Surrogate-model predictions

| Formula | Space group | Case | Theory | Migration barrier [eV] |
|---|---|---|---|---|
| ZrO2 | P42/nmc | As migration by the vacancy mechanism, tetragonal, on O's site, paired with a vacancy of O, charge -1 | ML-predicted r²SCAN | 3.1 |
| zincblende InP | #216 | Va_{P}-mediated Cl_{P} diffusion, q=+3 | surrogate r²SCAN | 2.22 |